Every entry in this file is a machine-learned estimate of what the listed functional would return, not a calculated or measured result. Some random noise has been added.

For a vacancy left by a missing Mo atom in the first coordination shell of antimony at a site normally held by Mo in ML MoSe2, the defect-pair binding energy (all species neutral, positive for attraction) expected from surrogate hybrid DFT (HSE06) is 1.32 eV.
Surrogate hybrid DFT (HSE06) complex binding energy (> 0 is attractive) for neutral pair from neutral constituents for the vacancy-Fe pair (V$_\text{In}$–Fe$_\text{i}$) in monoclinic InGaZnO$_4$ (P2/m, an ordered alloy): 7.2 eV.
Surrogate hybrid DFT (HSE06) puts the binding energy Eb for neutral pair from neutral constituents (isolated defects minus complex) for the vacancy–N complex (V_Be–Nᵢ) in wurtzite BeO (P6₃mc) at 5.91 eV.
We report the surrogate hybrid DFT (HSE06) pair binding energy for neutral defects (isolated defects minus complex) for a substitutional H impurity at the O site next to a substitutional Se impurity at the O site (H_O–Se_O) in monoclinic ZrO2 (P21/c, #14) as 0.6 eV.
For interstitial Mo next to interstitial W in 2H-WSe2 (P63/mmc), the surrogate hybrid DFT (HSE06) binding energy (positive if they attract) (between neutral defects) is about 3.0 eV.
For a system consisting of the Nb$_\text{i}$–Si$_\text{Zn}$ pair in zincblende ZnTe, the surrogate hybrid DFT (HSE06) pair binding energy (energy released on pairing) for neutral pair from neutral constituents is 1.1 eV.
